Predictions of a model fitted to DFT for materials that may not exist (not simulated directly)

- Ag4SiP8 (I41/a), (001) surface, from the bulk band edges: ML-hybrid DFT (HSE06) ionisation energy 5.4 eV
- Mg2HfO4 (Fd-3m), (111) surface, from the bulk band edges: ML-r²SCAN+U ionisation energy 4.6 eV
- AcGeSbO6 (P-31c), (10-10) surface, from the bulk band edges: ML-DFT (r2SCAN) ionisation energy 7.2 eV
- Co2Mo2Te2O13(11-2) surface (P1), from the bulk band edges: ML-hybrid DFT (HSE06) ionisation energy 8.0 eV
- CsPrTe4(100) surface (P4/nbm), from the bulk band edges: ML-r²SCAN+rVV10 (remark: 4f levels left out) ionisation energy 4.1 eV
- Cd3PCl3 (Pm), (001) surface, from the bulk band edges: ML-DFT (r2SCAN) ionisation energy 6.3 eV
- AgCrP2Se6 (C2/c), (001) surface, from the bulk band edges: ML-hybrid DFT (HSE06) ionisation energy 5.8 eV
- InSb2F12(100) surface (P-1), from the bulk band edges: ML-r²SCAN+rVV10 ionisation energy 8.3 eV
- ScAlCTe(010) surface (Pna21), from the bulk band edges: ML-DFT (r2SCAN) ionisation energy 4.8 eV
- KZnPO4 (Pna21), (120) surface, from the bulk band edges: ML-r²SCAN+U ionisation energy 6.7 eV
- NiSO4(120) surface (Pnna), from the bulk band edges: ML-hybrid DFT (HSE06) ionisation energy 9.3 eV
- CoI2(0001) surface (P-3m1), from the bulk band edges: ML-hybrid DFT (HSE06) ionisation energy 6.6 eV
- TeFe(SrO3)2(110) surface (P-1), from the bulk band edges: ML-hybrid DFT (HSE06) ionisation energy 3.8 eV
- ZnS(110) surface (F-43m), from the bulk band edges: ML-hybrid DFT (HSE06) ionisation energy 6.8 eV
- As2S3(001) surface (Pnma), from the bulk band edges: ML-r²SCAN+rVV10 ionisation energy 5.6 eV
- Zr7TaCoS25(110) surface (P-43m), from the bulk band edges: ML-hybrid DFT (HSE06) ionisation energy 6.0 eV
- Cs4CaBr6(11-20) surface (R-3c), from the bulk band edges: ML-r²SCAN+rVV10 ionisation energy 5.9 eV
- SrCa8Cu7F32(001) surface (Pmmm), from the bulk band edges: ML-hybrid DFT (HSE06) ionisation energy 8.7 eV
- AgZnScCl6(11-20) surface (P-31c), from the bulk band edges: ML-DFT (r2SCAN) ionisation energy 7.0 eV
- Ba2VCuSb2F20(11-1) surface (P1), from the bulk band edges: ML-hybrid DFT (HSE06) ionisation energy 9.4 eV
- Ru2SiO7(001) surface (P2), from the bulk band edges: ML-DFT (r2SCAN) ionisation energy 7.3 eV
- NH4CsI2 (I41/amd), (116) surface, from the bulk band edges: ML-DFT (r2SCAN) ionisation energy 5.8 eV
- NdAgOSe(001) surface (P4/nmm), from the bulk band edges: ML-hybrid DFT (HSE06) (remark: 4f levels left out) ionisation energy 5.6 eV
- Cs3NaBe2F8(0001) surface (P-3m1), from the bulk band edges: ML-DFT (r2SCAN) ionisation energy 7.2 eV
- Sn2GeO4(100) surface (P-1), from the bulk band edges: ML-hybrid DFT (HSE06) ionisation energy 5.3 eV
- Mg2PbO4(001) surface (Imma), from the bulk band edges: ML-hybrid DFT (HSE06) ionisation energy 7.3 eV
- La6NiTe12Pb2(001) surface (P-1), from the bulk band edges: ML-hybrid DFT (HSE06) ionisation energy 5.0 eV
- Dy7As3Se6(0001) surface (P-31m), from the bulk band edges: ML-hybrid DFT (HSE06) (remark: 4f levels left out) ionisation energy 6.0 eV
- Ag3LiP2O7(110) surface (C2221), from the bulk band edges: ML-hybrid DFT (HSE06) ionisation energy 6.7 eV
- K2Si2O5(10-2) surface (P21/c), from the bulk band edges: ML-hybrid DFT (HSE06) ionisation energy 6.1 eV
- Ca2NdMg2NbO8(100) surface (I4/mcm), from the bulk band edges: ML-hybrid DFT (HSE06) (remark: 4f levels left out) ionisation energy 6.4 eV
- Sr4PdO6(01-12) surface (R-3c), from the bulk band edges: ML-hybrid DFT (HSE06) ionisation energy 3.0 eV